Within ML-r2SCAN with HSE06's shift, (SrO)0.788(Ta2O5)0.212 glass (remark: a learned potential made the glass; this method failed a lab check) is found to have a predicted Tauc gap of 5.10 eV. Within ML-r2SCAN with HSE06's shift, amorphous Si61Fe29B10 oxide (remark: a learned potential made the glass; this method failed a lab check) is found to have a predicted Tauc gap of 4.86 eV. (SiO2)0.611(B2O3)0.126(TiO2)0.192(Al2O3)0.072 glass was studied in ML-r2SCAN with HSE06's shift (remark: a learned potential made the glass; this method failed a lab check), where its predicted Tauc gap equals 4.75 eV. Within ML-r2SCAN with HSE06's shift, amorphous Zr76La24 oxynitride with 50% N (remark: a learned potential made the glass; this method failed a lab check) is found to have a predicted Tauc gap of 2.99 eV. Within ML-r2SCAN with HSE06's shift, Ge9Sb24Te48Se19 glass (at.%) (remark: a learned potential made the glass; this method failed a lab check) is found to have a predicted Tauc gap of 0.78 eV. amorphous Si12As8Se80 was studied in ML-r2SCAN with HSE06's shift (remark: a learned potential made the glass; this method failed a lab check), where its predicted Tauc gap equals 1.65 eV. Within ML-r2SCAN with HSE06's shift, (Al2O3)0.81(Nb2O5)0.095(WO3)0.095 glass (remark: a learned potential made the glass; this method failed a lab check) is found to have a predicted Tauc gap of 4.36 eV. Within ML-r2SCAN with HSE06's shift, Si0.59Sr0.17Zr0.15Al0.09O0.874N0.607 glass (remark: a learned potential made the glass; this method failed a lab check) is found to have a predicted Tauc gap of 3.96 eV.